Sm₂TaC₂N (001) surface [P3̄m1, no. 164] / ML-r²SCAN / surface energy per unit area 1.04 J m⁻²